Machine-learning estimates, not calculations

An extra, interstitial Si atom beside an I_Si substitution in diamond cubic Si in Fd-3m was studied in estimated HSE06 (remark: shallow levels aren't counted), where its 0/-1 thermodynamic level (from VBM) equals 1.06 eV.

Ca on Zr's site next to interstitial vanadium (V, which isn't a vacancy) in monoclinic ZrO2 in P21/c was studied in surrogate HSE (remark: shallow levels aren't counted), where its E(-/2-) - E_VBM equals 4.48 eV.

Within ML-predicted HSE06, the nearest-neighbour pair of substitutional Mg on the Al site and interstitial Li in α-Al2O3 (remark: shallow levels aren't counted) is found to have a transition level above valence band (+2/+1) of 0.06 eV.

Within surrogate HSE06, the F_As-In_Ga pair in zinc-blende GaAs (remark: shallow levels aren't counted) is found to have a transition level for +2/0 relative to the VBM of 0.6 eV.

A single Fe interstitial as a nearest neighbour of one O atom in place of a host C atom in 4H-SiC was studied in estimated HSE06 (remark: shallow levels aren't counted), where its ε(+1/0) above the valence band maximum equals 2.16 eV.

Within ML-predicted HSE06, Co at an interstitial site and one F atom in place of a host O atom on neighbouring sites in wurtzite ZnO in P63mc (remark: shallow levels aren't counted) is found to have a +3/+2 charge-state transition energy above the VBM of 0.73 eV.

The 1NN complex of an interstitial Fe atom with Re at a site normally held by In in c-In2O3 was studied in estimated HSE06 (remark: shallow levels aren't counted), where its +5/+4 level relative to the VBM equals 0.95 eV.

The first-neighbour pair formed by a single Si atom replacing Al and a single Ga atom replacing As in zinc-blende AlAs was studied in ML-HSE06 (remark: shallow levels aren't counted), where its +1/0 thermodynamic level (from VBM) equals 0.38 eV.

Within ML-predicted HSE06, Ba on Hf's site next to interstitial Fe in monoclinic HfO2 (remark: shallow levels aren't counted) is found to have a transition level above valence band (+4/+2) of 0.42 eV.

Within estimated HSE06, a nearest-neighbor pair of interstitial Cl and Y on the Zr site in zircon, ZrSiO4 (remark: shallow levels aren't counted) is found to have a location of ε(0/-1) above the valence band edge of 3.6 eV.

F at an interstitial site adjacent to W at a site normally held by Sn in rutile SnO2 was studied in ML-HSE06 (remark: shallow levels aren't counted), where its +1/0 level relative to the VBM equals 2.61 eV.

Within surrogate HSE06, Al on Zn's site next to Sr on Ga's site in crystalline InGaZnO4, with Ga and Zn ordered in rows (remark: shallow levels aren't counted) is found to have a location of ε(+2/+1) above the valence band edge of 0.12 eV.

The Mg_Ga substitutional defect directly beside a vacancy left by a missing Ga atom in wurtzite GaN was studied in estimated HSE06 (remark: shallow levels aren't counted), where its -2/-3 level, VBM-referenced equals 2.14 eV.

Within estimated HSE06, the 1NN complex of Zn at a site normally held by Ge with Mn at an interstitial site in α-quartz GeO2 in P3121 (remark: shallow levels aren't counted) is found to have a 0/-1 thermodynamic level (from VBM) of 4.01 eV.

The Al_In-Sr_In pair in zinc-blende InP was studied in surrogate HSE06 (remark: shallow levels aren't counted), where its transition level above valence band (+1/-1) equals 0.11 eV.

A silver atom occupying a silicon site next to a vacant oxygen site in orthorhombic Si2N2O was studied in estimated HSE06 (remark: shallow levels aren't counted), where its (-2/-3) level measured from the valence band maximum equals 4.31 eV.

Within estimated HSE06, the 1NN complex of substitutional Sb on the Al site with one H atom in an interstitial position in w-AlN (remark: shallow levels aren't counted) is found to have a ε(+1/0) − E_V of 4.28 eV.

Within ML-estimated HSE06, S occupying one O site adjacent to Na substituting for Sn in alpha-SnO (remark: shallow levels aren't counted) is found to have a thermodynamic charge transition level (+1/0) from the valence band of 0.31 eV.

Within surrogate HSE06, the Fe_Ga-Si_Ga pair in beta-Ga2O3 (remark: shallow levels aren't counted) is found to have a +1/0 ionization level above the VBM of 3.34 eV.

Be on Si's site next to a vacancy of O in α-quartz SiO2 was studied in surrogate HSE06 (remark: shallow levels aren't counted), where its +1/0 charge-state transition energy above the VBM equals 1.7 eV.

Within surrogate HSE06, Si on Al's site next to Zn on La's site in rhombohedral LaAlO3 (remark: shallow levels aren't counted) is found to have a ε(+2/+1) − E_V of 0.27 eV.

Within estimated HSE06, the nearest-neighbour configuration of the F_i defect and a single I atom replacing N in c-BN (remark: shallow levels aren't counted) is found to have a ε(+2/+1) referenced to the valence band edge of 0.03 eV.

Within ML-HSE06, interstitial O in the first coordination shell of an empty S lattice site in bulk 2H-MoS2 (remark: shallow levels aren't counted) is found to have a ε(0/-1) above the valence band maximum of 0.91 eV.

Nitrogen on the oxygen site paired with antimony at a hafnium site in Hf0.5Zr0.5O2 in hafnia's polar orthorhombic form, with Hf and Zr in alternate (001) planes was studied in ML-HSE06 (remark: shallow levels aren't counted), where its ε(+6/+4) above the valence band maximum equals 0.91 eV.

Within estimated HSE06, the La_Si-Cr_i pair in β-Si3N4 (remark: shallow levels aren't counted) is found to have a transition level for -1/-2 relative to the VBM of 5.57 eV.

Ba at an Y site paired with an In_Y substitution in bixbyite Y2O3 was studied in surrogate HSE06 (remark: shallow levels aren't counted), where its transition level above valence band (0/-1) equals 1.03 eV.